* ZnRh$_{15}$Y$_{16}$ in Fm$\bar{3}$m, no. 225: ML-r²SCAN predicted energy gap 0.00 eV